Machine-learning estimates, not calculations

{"formula": "TiTe₂(0001) (P3̄m1)/CaSc₂O₄(001) (Pnma)", "xc": "ML-predicted r²SCAN+rVV10", "remark": "this method failed a lab check: work of separation", "work of separation [J/m²]": 0.44}
{"formula": "Ni(100) (Fm3̄m)/CuAl(101̄) (C2/m)", "xc": "ML-predicted r²SCAN+rVV10", "work of separation [J/m²]": 4.14}
{"formula": "Ni(110) (Fm3̄m)/Mo₅Si₃(101) (I4/mcm)", "xc": "ML-predicted r²SCAN+rVV10", "work of separation [J/m²]": 4.43}
{"formula": "Cs(110) (Im3̄m)/PbTiO₃(210) (P4mm)", "xc": "ML-predicted r²SCAN+rVV10", "remark": "this method failed a lab check: work of separation", "work of separation [J/m²]": 1.16}
{"formula": "Pt₂Ge(112̄1) (P6̄2m)/TaSb₂(001) (C2/m)", "xc": "ML-predicted r²SCAN+rVV10", "work of separation [J/m²]": 3.19}
{"formula": "P63/mmc Ru(0001) on Cmcm NbB(001)", "xc": "ML-predicted r²SCAN+rVV10", "work of separation [J/m²]": 4.93}
{"formula": "TiIr₃(100) (Pm3̄m)/Ta₂AlC(0001) (P6₃/mmc)", "xc": "ML-predicted r²SCAN+rVV10", "work of separation [J/m²]": 6.98}
{"formula": "NdTe(100) (Fm3̄m)/AlSb(110) (F4̄3m)", "xc": "ML-predicted r²SCAN+rVV10", "remark": "this method failed a lab check: work of separation", "work of separation [J/m²]": 0.78}
{"formula": "Au(111) (Fm3̄m)/Nb₅Ge₃(101) (I4/mcm)", "xc": "ML-predicted r²SCAN+rVV10", "work of separation [J/m²]": 3.01}
{"formula": "Ag(001) on top of HfO₂(001) (baddeleyite type)", "xc": "ML-predicted r²SCAN+rVV10", "remark": "this method failed a lab check: a work of adhesion's change between two substrates", "work of separation [J/m²]": 0.83}
{"formula": "Cu₆Sn₅(001) (C2/c)/InN(101̄0) (P6₃mc)", "xc": "ML-predicted r²SCAN+rVV10", "remark": "this method failed a lab check: work of separation", "work of separation [J/m²]": 2.08}
{"formula": "Fm-3m Ni(111) on I4/mcm Fe2B(001)", "xc": "ML-predicted r²SCAN+rVV10", "work of separation [J/m²]": 4.43}
{"formula": "Re(0001) (P6₃/mmc)/Zr₂Si(211) (I4/mcm)", "xc": "ML-predicted r²SCAN+rVV10", "work of separation [J/m²]": 4.27}
{"formula": "PtGe₂(110) (Pnnm)/Ag₂F(101̄0) (P3̄m1)", "xc": "ML-predicted r²SCAN+rVV10", "work of separation [J/m²]": 1.61}
{"formula": "Fm-3m GeTe(110) on F-43m LiAlSi(110)", "xc": "ML-predicted r²SCAN+rVV10", "work of separation [J/m²]": 1.1}
{"formula": "Zn(0001) on top of thortveitite-structured Y₂Si₂O₇(111)", "xc": "ML-predicted r²SCAN+rVV10", "remark": "this method failed a lab check: a work of adhesion's change between two substrates", "work of separation [J/m²]": 0.6}
{"formula": "Pm-3m ErMg(100) on I41md TaAs(001)", "xc": "ML-predicted r²SCAN+rVV10", "work of separation [J/m²]": 3.28}
{"formula": "Re(0001) on top of B-ended aluminium diboride-structured ScB₂(0001)", "xc": "ML-predicted r²SCAN+rVV10", "remark": "this method has passed no lab check, and failed one on pairs that react", "work of separation [J/m²]": 6.16}
{"formula": "BaS₃(100) (P4̄2₁m)/RbLuSe₂(112̄0) (R3̄m)", "xc": "ML-predicted r²SCAN+rVV10", "work of separation [J/m²]": 0.55}
{"formula": "I41/a SrMoO4(001) on P-43m Cu3NbSe4(100)", "xc": "ML-predicted r²SCAN+rVV10", "work of separation [J/m²]": 0.62}
{"formula": "HoRh(110) (Pm3̄m)/CaF₂(111) (Fm3̄m)", "xc": "ML-predicted r²SCAN+rVV10", "remark": "this method failed a lab check: work of separation", "work of separation [J/m²]": 0.74}
{"formula": "Pnma Cr3C2(001) on P63/mmc LaSeF(10-12)", "xc": "ML-predicted r²SCAN+rVV10", "remark": "this method failed a lab check: work of separation", "work of separation [J/m²]": 1.9}
{"formula": "F-43m AlSb(110) on Fm-3m PrN(100)", "xc": "ML-predicted r²SCAN+rVV10", "work of separation [J/m²]": 0.84}
{"formula": "Pt(110) (Fm3̄m)/YSi₂(001) (I4₁/amd)", "xc": "ML-predicted r²SCAN+rVV10", "work of separation [J/m²]": 4.97}